Learned estimates of DFT results for known or invented materials:

monolayer PdSe2 on Sb(0001) / ML-r2SCAN+rVV10 / unrelaxed work of separation: 0.32 J/m²
InSe monolayer contacted by TaC(100) / ML-r2SCAN+rVV10 / unrelaxed work of separation: 0.57 J/m²
PtTe2 monolayer contacted by Pt(110) / ML-r2SCAN+rVV10 / unrelaxed work of separation: 2.17 J/m²
PtS2 monolayer contacted by NbN(100) / ML-r2SCAN+rVV10 / unrelaxed work of separation: 1.98 J/m²
MoSe2 monolayer contacted by Bi(0001) / ML-r2SCAN+rVV10 / unrelaxed work of separation: 0.29 J/m²
Sb2Te3 monolayer contacted by IrTe2 / ML-r2SCAN+rVV10 / unrelaxed work of separation: 0.34 J/m²
PdS2 monolayer contacted by Sb(01-12) / ML-r2SCAN+rVV10 / unrelaxed work of separation: 0.36 J/m²
ZrS3 monolayer contacted by Cu(111) / ML-r2SCAN+rVV10 / unrelaxed work of separation: 1.50 J/m²